Estimates for ideal, clean interfaces

tetragonal BaZrN2 (001) deposited on hexagonal KSnAs (10-10) / ML-predicted r2SCAN+rVV10 / work of separation: 0.95 J/m²
orthorhombic chrome carbide (001) deposited on CsCl-type thorium monotelluride (110) / ML-predicted r2SCAN+rVV10 / work of separation: 3.12 J/m²